ML-r2SCAN+rVV10 with HSE06 band edges gives Pnma BiF3(101) on Pm-3m SrTiO3(110) a valence offset (film less substrate) of -1.7 eV.